Surrogate-model predictions

ML-DFT-HSE06 gives Be(Si)–Fe(i) in zinc blende SiGe in F-43m (an ordered alloy) an E_bind for Be(Si)′′ + Fe(i)• + h⁺ -> (Be(Si)-Fe(i))× (energy released on pairing) of 1.11 eV.
surrogate DFT-HSE06 gives Si(Zr)–N(i) in monoclinic ZrO2 in P21/c an E_bind for Si(Zr)′ + N(i)′′ -> (Si(Zr)-N(i))′′′ (energy released on pairing) of 0.64 eV.
ML-DFT-HSE06 gives Si(N)–F(i) in α-GaN an E_bind for Si(N)••••• + F(i)• -> (Si(N)-F(i))•••••• (energy released on pairing) of 3.41 eV.
ML-DFT-HSE06 gives S(C)–Y(C) in 4H-SiC an E_bind for S(C)• + Y(C)′ -> (S(C)-Y(C))× (energy released on pairing) of 0.7 eV.
estimated DFT-HSE06 predicts that Be on In's site next to W on In's site in bixbyite In2O3 in Ia-3 has an E_bind for EF at midgap (energy released on pairing) of 1.45 eV.
ML-estimated DFT-HSE06 predicts that As(In)–F(O) in InGaZnO4 in P2/m (an ordered alloy) has an E_bind for EF at midgap (energy released on pairing) of -0.57 eV.
ML-estimated DFT-HSE06 gives Cu(Zn)–Ga(O) in B4 ZnO an E_bind for neutral defects (energy released on pairing) of 1.46 eV.
ML-predicted DFT-HSE06 predicts that Li on Ge's site next to interstitial H in alpha-quartz GeO2 in P3121 has an E_bind for Li(Ge)′ + H(i)• -> (Li(Ge)-H(i))× (energy released on pairing) of 2.33 eV.
estimated DFT-HSE06 predicts that I(O)–O(i) in corundum (Al2O3) has an E_bind for I(O)• + O(i)× -> (I(O)-O(i))• (energy released on pairing) of 0.75 eV.
estimated DFT-HSE06 predicts that Ag(Hf)–N(i) in ferroelectric orthorhombic HfO2 has an E_bind for neutral defects (energy released on pairing) of 4.21 eV.
ML-DFT-HSE06 predicts that Mg(Ge)–S(Ge) in diamond-cubic Ge has an E_bind for Mg(Ge)′′ + S(Ge)•• -> (Mg(Ge)-S(Ge))× (energy released on pairing) of 1.97 eV.
ML-DFT-HSE06 gives S(N)–V(N) in beta-Si3N4 an E_bind for EF at midgap (energy released on pairing) of 1.59 eV.